# Surrogate-model predictions (not first-principles results)

ML-r2SCAN run on MgGaNi₄SnRh (P1) finished: reflectance (450 nm) = 44.9 %
ML-r2SCAN run on Al3GeSe2 (P31m) finished: reflectance (450 nm) = 30.3 %